Surrogate-model predictions

- Zn(0001) on N-ended Ta2N(11−21) (ε-Fe2N structure): surrogate r2SCAN+rVV10 (remark: this method has passed no lab check, and failed one on pairs that react) work of separation 1.36 J/m²
- I4/mmm Mn2Au(001) on Pm-3m SmRh(111): surrogate r2SCAN+rVV10 work of separation 3.21 J/m²
- Pnnm NiSb2(010) on I41md NbAs(103): surrogate r2SCAN+rVV10 work of separation 1.27 J/m²
- ZrW2(111) on top of cubic La(111): surrogate r2SCAN+rVV10 work of separation 3.43 J/m²
- Fm-3m ZrC(100) on I4/mmm TiAl3(001): surrogate r2SCAN+rVV10 work of separation 2.61 J/m²
- WO3(001) on top of KLaO2(10-14): surrogate r2SCAN+rVV10 work of separation 0.47 J/m²
- WN(10-10) on top of ZrTe2(0001): surrogate r2SCAN+rVV10 work of separation 0.43 J/m²
- Pnma TiSi(110) on Fm-3m ZrB12(100): surrogate r2SCAN+rVV10 work of separation 3.13 J/m²
- Ba2NF(10-14) on top of c-BN(100): surrogate r2SCAN+rVV10 work of separation 2.27 J/m²
- WSe2(0001) on top of AlAs(100): surrogate r2SCAN+rVV10 work of separation 0.36 J/m²
- V2AlC(0001) on top of Pd16S7(110): surrogate r2SCAN+rVV10 work of separation 4.41 J/m²
- DyCl3(001) on top of NaF(100): surrogate r2SCAN+rVV10 work of separation 0.14 J/m²
- ZrSiS(001) on top of MgNb2O6(110): surrogate r2SCAN+rVV10 (remark: this method failed a lab check: work of separation) work of separation 0.5 J/m²
- TaAs(001) on top of InOF(101): surrogate r2SCAN+rVV10 (remark: this method failed a lab check: work of separation) work of separation 3.05 J/m²
- LaCu2(10-11) on top of YbSi2(10-11): surrogate r2SCAN+rVV10 work of separation 2.01 J/m²
- HfSi(110) on top of Ru(0001): surrogate r2SCAN+rVV10 work of separation 4.1 J/m²
- F-43m InP(100) on F-43m ZnTe(110): surrogate r2SCAN+rVV10 work of separation 0.6 J/m²
- RbSmO2(0001) on top of tetragonal ZrO2(001): surrogate r2SCAN+rVV10 work of separation 0.33 J/m²
- NdCd(100) on top of TaTe2(20-1): surrogate r2SCAN+rVV10 work of separation 1.79 J/m²
- I4/mmm HfH2(101) on P-3m1 Cs2PtC2(10-10): surrogate r2SCAN+rVV10 (remark: this method failed a lab check: work of separation) work of separation 0.35 J/m²
- P6/mmm SrPd5(10-10) on P3121 BeF2(10-10): surrogate r2SCAN+rVV10 (remark: this method failed a lab check: work of separation) work of separation 0.82 J/m²
- GeS(100) on top of LaSeF(10-12): surrogate r2SCAN+rVV10 work of separation 0.74 J/m²
- P-6m2 MoP(10-10) on Pnnm Zr2Se(100): surrogate r2SCAN+rVV10 work of separation 1.7 J/m²
- TaS2(0001) on top of PdAs2(100): surrogate r2SCAN+rVV10 work of separation 0.67 J/m²